Surrogate-model predictions

We ran ML-estimated HSE06 on I on O's site next to Lu on Hf's site in monoclinic HfO2 (P21/c) (remark: shallow levels aren't counted) and found that its transition level ε(2+/0) measured from the VBM is 1.4 eV.
We ran ML-HSE06 on Se substituting for O adjacent to the C interstitial in α-Al2O3 (remark: shallow levels aren't counted) and found that its transition level ε(2+/+) measured from the VBM is 2.8 eV.